amorphous Nb-Zr (46 at.% Zr, balance Nb) / ML-r²SCAN (remark: a learned potential made the glass) / density 7.39 g/cm³